Rough figures, taken from calculations and perturbed at random.

For boron incorporated on aluminum, gallium or indium sites at the interface between In0.5Al0.5P and the In0.5Ga0.5P(001) substrate (1.55·10¹⁴ at./cm²), the approximate DFT-r2SCAN change in the band discontinuities ΔE_v and ΔE_c (In0.5Al0.5P minus In0.5Ga0.5P) is 0.01 eV.
The short answer is that the approximate DFT-r2SCAN change in the band discontinuities ΔE_v and ΔE_c (In0.25Ga0.75As minus GaAs) for In0.25Ga0.75As on (001) GaAs with N substitution for As at the interface (1.56·10¹⁴ at./cm²) is 0.05 eV.
When Si in place of Ge at the interface of GaAs on Ge(110) (1.46×10¹⁴ per cm²) is treated with approximate DFT-HSE06, the band offset shift (GaAs − Ge) is about -0.02 eV.
Note that the approximate DFT-r2SCAN change in the band discontinuities ΔE_v and ΔE_c (In0.5Ga0.5As minus InP) for Bi_As or Bi_P at the In0.5Ga0.5As/InP(001) interface (0.72·10¹⁴ at./cm²) is about -0.01 eV.
This section concerns the O interstitial at the interface between GaAs and the Ge(001) substrate (1.55·10¹⁴ at./cm²) (remark: a nearly equal site gives another shift), whose band offset shift (GaAs − Ge) in approximate DFT-HSE06 is 0.1 eV.
In the approximate DFT-r2SCAN description of Al0.25Ga0.75As on (001) GaAs with N substitution for As at the interface (1.56·10¹⁴ at./cm²), the change in the band discontinuities ΔE_v and ΔE_c (Al0.25Ga0.75As minus GaAs) is about 0.0 eV.
The predicted change in the band discontinuities ΔE_v and ΔE_c (Al0.25Ga0.75As minus GaAs) for Al0.25Ga0.75As on (001) GaAs with Bi substitution for As at the interface (1.56·10¹⁴ at./cm²), using approximate DFT-HSE06, is 0.0 eV.
The change in the band discontinuities ΔE_v and ΔE_c (AlN minus GaN) for AlN on (0001) GaN with As substitution for N at the interface (0.71·10¹⁴ at./cm²), according to approximate DFT-r2SCAN, is -0.07 eV.
The band offset shift (Si0.75Ge0.25 − Si) for the Si0.75Ge0.25/Si(001) heterojunction with Pb on an interfacial Ge or Si site (1.69·10¹⁴ at./cm²) (remark: the alloy is an ordered stand-in), according to approximate DFT-r2SCAN, is about -0.03 eV.
The approximate DFT-HSE06 data give the change in the band discontinuities ΔE_v and ΔE_c (In0.5Al0.5As minus InP) for Bi in place of As or P at the interface of In0.5Al0.5As on InP(001) (1.43×10¹⁴ per cm²) as 0.0 eV.
Within approximate DFT-HSE06, the band offset shift (Si0.5Ge0.5 − Si) for the O interstitial at the interface between Si0.5Ge0.5 and the Si(111) substrate (1.95·10¹⁴ at./cm²) (remark: the alloy is an ordered stand-in) comes to -0.02 eV.
As for the Si0.5Ge0.5/Si(110) heterojunction with Sn on an interfacial Ge or Si site (0.6·10¹⁴ at./cm²) (remark: the alloy is an ordered stand-in), the band offset shift (Si0.5Ge0.5 − Si) with approximate DFT-r2SCAN comes out at 0.00 eV.
If approximate DFT-r2SCAN is used for H as an interstitial at the interface of In0.5Al0.5P on In0.5Ga0.5P(001) (1.55×10¹⁴ per cm²), the resulting change in the band discontinuities ΔE_v and ΔE_c (In0.5Al0.5P minus In0.5Ga0.5P) is -0.02 eV.
The approximate DFT-HSE06 number for the change in the band discontinuities ΔE_v and ΔE_c (AlAs minus GaAs) of N in place of As at the interface of AlAs on GaAs(001) (1.56×10¹⁴ per cm²) is 0.0 eV.
For the change in the band discontinuities ΔE_v and ΔE_c (In0.5Ga0.5P minus GaAs) of Al in place of Ga or In at the interface of In0.5Ga0.5P on GaAs(001) (1.56×10¹⁴ per cm²), approximate DFT-HSE06 yields about 0.01 eV.
System: B in place of Al, Ga or In at the interface of In0.5Al0.5P on In0.5Ga0.5P(001) (0.78×10¹⁴ per cm²); functional: approximate DFT-r2SCAN; change in the band discontinuities ΔE_v and ΔE_c (In0.5Al0.5P minus In0.5Ga0.5P): about 0.00 eV.
Based on approximate DFT-r2SCAN, the change in the band discontinuities ΔE_v and ΔE_c (In0.25Ga0.75As minus GaAs) for In0.25Ga0.75As on (001) GaAs with Bi substitution for As at the interface (1.56·10¹⁴ at./cm²) is estimated at about 0.01 eV.
Property: band offset shift (Si0.75Ge0.25 − Si); system: the Si0.75Ge0.25/Si(110) heterojunction with N on an interfacial Ge or Si site (1.19·10¹⁴ at./cm²) (remark: another sort of site lies lower; the alloy is an ordered stand-in); approximate DFT-HSE06 value: 0.0 eV.
